Estimates from a network trained on simulations for known or invented materials (not first-principles results):

- interface between ZrSi2 and AlAs(001): ML-DFT-r2SCAN interfacial energy γ 0.3 J m-2
- interface between TaPt3 and 4H-SiC(000-1): ML-DFT-r2SCAN interfacial energy γ 1.3 J m-2
- interface between YPb3 and ZnO(0001): ML-DFT-r2SCAN interfacial energy γ -2.2 J m-2
- Ni2In3 on AlP(001): ML-DFT-r2SCAN interfacial energy γ 1.1 J m-2
- interface between Mg2Y and BeTe(001): ML-DFT-r2SCAN interfacial energy γ -0.8 J m-2
- interface between CaSi and H-terminated diamond(111): ML-DFT-r2SCAN interfacial energy γ -0.4 J m-2
- Pd2Ge on 3C-SiC(001): ML-DFT-r2SCAN interfacial energy γ 1.4 J m-2
- interface between Au5Sn and Ge(111): ML-DFT-r2SCAN interfacial energy γ 0.2 J m-2
- interface between La and AlN(000-1): ML-DFT-r2SCAN interfacial energy γ 0.9 J m-2
- interface between Nb3Ga and InAs(110): ML-DFT-r2SCAN interfacial energy γ 0.5 J m-2
- interface between VH2 and Si(001), with Te segregated at the interface: ML-DFT-r2SCAN interfacial energy γ 1.2 J m-2
- RhSn on Si(111), with segregated Be: ML-DFT-r2SCAN interfacial energy γ 0.2 J m-2
- interface between Ca and ZnS(001): ML-DFT-r2SCAN interfacial energy γ -4.9 J m-2
- GdSi on α-Ga2O3(0001): ML-DFT-r2SCAN interfacial energy γ -4.5 J m-2
- interface between TiAl and GaSb(001): ML-DFT-r2SCAN interfacial energy γ 0.7 J m-2
- interface between ZrPd3 and AlP(001): ML-DFT-r2SCAN interfacial energy γ 1.0 J m-2